Machine-learning estimates, not calculations

With surrogate HSE06, we obtain for the Be_Si-Te_C pair in 4H-SiC (P63mc) (remark: shallow levels aren't counted) a +1/0 transition level relative to the CBM (downward) of 2.91 eV.